Formula & Space group & Case & Theory & Specific surface energy [J m⁻²] \\
\hline
Mg2NiIr & Fm-3m & (110) surface & ML-r²SCAN & 1.64 \\